ML estimates for materials that may not exist (not first-principles results).

Mg3Zn4Cr3Cd2N12 [Cm]; ML-r2SCAN; bulk modulus B: 144 GPa
ScRh2Zn [Fm-3m]; ML-r2SCAN; bulk modulus B: 168 GPa
Hf3PtP [Cmcm]; ML-r2SCAN; bulk modulus B: 169 GPa
Co2GaF7 [P6_3/mmc]; ML-r²SCAN+U; bulk modulus B: 105 GPa
CaInTe8PdRh4 [P-31m]; ML-r²SCAN+rVV10; bulk modulus B: 69 GPa
La4Co2AsP [P21/m]; ML-r2SCAN; bulk modulus B: 56 GPa
Y2V14Zn3Ni [Cmc21]; ML-r2SCAN; bulk modulus B: 118 GPa
YPdZn [P-62m]; ML-r2SCAN; bulk modulus B: 97 GPa
Nd4CaGe3O13 [P6_3]; ML-r2SCAN; bulk modulus B: 116 GPa
Sr5O8 [P-1]; ML-r²SCAN+U; bulk modulus B: 79 GPa
SrCa2ZnSe4 [Cmcm]; ML-r²SCAN+rVV10; bulk modulus B: 49.1 GPa
Si2P [Fmmm]; ML-r2SCAN; bulk modulus B: 57 GPa
La10Al2Zn8RhPb2 [P2_1/c]; ML-r2SCAN; bulk modulus B: 53 GPa
Zr4SiBi2 [Cmcm]; ML-r²SCAN+rVV10; bulk modulus B: 107 GPa
CsInAs [Immm]; ML-r²SCAN+rVV10; bulk modulus B: 19.9 GPa
Tm7Co2Te3 [Cmcm]; ML-r²SCAN+D4; bulk modulus B: 64 GPa